Rough figures, taken from calculations and perturbed at random

* monoclinic hafnium dioxide (space group P2_1/c, monoclinic), Ti at the Hf position next to In at the Hf position: approximate hybrid DFT (HSE06) association energy for In_Hf^{-1} + Ti_Hf^{-2} -> (In_Hf-Ti_Hf)^{-3} (energy released on pairing) -0.94 eV